Estimated by a model fitted to DFT

Formula; Functional; Remark; Work of separation [J/m²]
cubic Ir (110) grown on cubic ScPt3 (100); ML-r2SCAN+rVV10; -; 4.69
tetragonal CoSn2 (101) grown on rhombohedral KLaTe2 (11-20); ML-r2SCAN+rVV10; this method failed a lab check: work of separation; 0.72
L12 CuAu3 (110) grown on orthorhombic Sr2Nb2O7 (010); ML-r2SCAN+rVV10; this method failed a lab check: work of separation; 1.02
Im-3m Cr(100) on Pbcn W2C(101); ML-r2SCAN+rVV10; -; 4.92
Fm-3m Al(111) on P6422 TaSi2(10-10); ML-r2SCAN+rVV10; -; 2.75
cubic LuPd (110) grown on hexagonal YGa2 (10-11); ML-r2SCAN+rVV10; -; 2.2
tetragonal TiSb2 (110) grown on hexagonal MoN (11-20); ML-r2SCAN+rVV10; -; 2.87
P4/nmm InBi(102) on R-3m KTbS2(10-14); ML-r2SCAN+rVV10; this method failed a lab check: work of separation; 0.45